Machine-learning estimates, not calculations

According to ML-predicted r²SCAN+rVV10, Cd(0001) on LaInO3(100) (orthorhombic perovskite structure) (remark: this method failed a lab check: a work of adhesion's change between two substrates) has a work of interfacial separation per unit area of 0.75 J m⁻².
According to ML-predicted r²SCAN+rVV10, InGaO3 (0001) [P6_3/mmc] on top of Mg2SiO4 (100) [Pnma] has an interface separation energy of 1.13 J m⁻².
At the ML-predicted r²SCAN+rVV10 level, CrO2 (100) [P4_2/mnm] on top of ScSb (100) [Fm-3m] shows an interface separation energy of 1.78 J m⁻².
According to ML-predicted r²SCAN+rVV10, In (001) [I4/mmm] on top of Pd (100) [Fm-3m] has an interface separation energy of 3.49 J m⁻².
At the ML-predicted r²SCAN+rVV10 level, WC (10-10) [P-6m2] on top of Cu3Sn (100) [Pmmn] shows an interface separation energy of 2.74 J m⁻².
At the ML-predicted r²SCAN+rVV10 level, K2S (111) [Fm-3m] on top of ZnSiO3 (100) [C2/c] shows an interface separation energy of 1.2 J m⁻².
At the ML-predicted r²SCAN+rVV10 level, ScB2 (10-11) [P6/mmm] on top of MgH2 (110) [P4_2/mnm] (remark: this method failed a lab check: work of separation) shows an interface separation energy of 1.6 J m⁻².
According to ML-predicted r²SCAN+rVV10, Y2BiO2 (001) [I4/mmm] on top of FeB (210) [Pnma] has an interface separation energy of 2.71 J m⁻².
According to ML-predicted r²SCAN+rVV10, Fe (110) [Im-3m] on top of InGaO3 (11-20) [P6_3/mmc] (remark: this method failed a lab check: work of separation) has an interface separation energy of 2.1 J m⁻².
At the ML-predicted r²SCAN+rVV10 level, Pbam Ru5Si3(110) on Pnma CaZrO3(100) (remark: this method failed a lab check: work of separation) shows an interface separation energy of 1.94 J m⁻².
According to ML-predicted r²SCAN+rVV10, Y3Ge5 (001) [Fdd2] on top of MoSe2 (0001) [P6_3/mmc] (remark: this method failed a lab check: work of separation) has an interface separation energy of 0.38 J m⁻².
At the ML-predicted r²SCAN+rVV10 level, Ta (110) [Im-3m] on top of BeS (100) [F-43m] (remark: this method failed a lab check: work of separation) shows an interface separation energy of 2.07 J m⁻².
According to ML-predicted r²SCAN+rVV10, CaZrO3 (100) [Pnma] on top of Sc2Te3 (001) [Fddd] has an interface separation energy of 1.43 J m⁻².
According to ML-predicted r²SCAN+rVV10, P63/mmc LiO(10-10) on Fm-3m Rb2O(110) has an interface separation energy of 0.94 J m⁻².
At the ML-predicted r²SCAN+rVV10 level, Pd(001) on GeO2(110) (rutile structure) (remark: this method failed a lab check: a work of adhesion's change between two substrates) shows a work of interfacial separation per unit area of 1.25 J m⁻².
At the ML-predicted r²SCAN+rVV10 level, Cmcm BaPd(010) on F-43m InP(110) (remark: this method failed a lab check: work of separation) shows an interface separation energy of 1.13 J m⁻².
According to ML-predicted r²SCAN+rVV10, P4/mbm V3B2(201) on Pnma LaInO3(001) (remark: this method failed a lab check: work of separation) has an interface separation energy of 3.32 J m⁻².
According to ML-predicted r²SCAN+rVV10, LuS (100) [Fm-3m] on top of Cs2TeCl6 (111) [Fm-3m] (remark: this method failed a lab check: work of separation) has an interface separation energy of 1.26 J m⁻².
According to ML-predicted r²SCAN+rVV10, Re (10-11) [P6_3/mmc] on top of GeSb2Te4 (0001) [R-3m] (remark: this method failed a lab check: work of separation) has an interface separation energy of 1.76 J m⁻².
According to ML-predicted r²SCAN+rVV10, BeS (111)A [F-43m] on top of La2O3 (0001) [P-3m1] has an interface separation energy of 1.48 J m⁻².
According to ML-predicted r²SCAN+rVV10, PbSb2O6 (10-12) [P-31m] on top of HfO2 (100) [P4_2/nmc] has an interface separation energy of 2.1 J m⁻².
At the ML-predicted r²SCAN+rVV10 level, P6/mmm ZrB2(10-11) on Fm-3m Pb(111) shows an interface separation energy of 1.74 J m⁻².
According to ML-predicted r²SCAN+rVV10, TaTe2 (20-1) [C2/m] on top of BiOF (001) [P4/nmm] (remark: this method failed a lab check: work of separation) has an interface separation energy of 0.3 J m⁻².
According to ML-predicted r²SCAN+rVV10, Pm-3m NbRh3(110) on Pbcn W2C(010) has an interface separation energy of 5.05 J m⁻².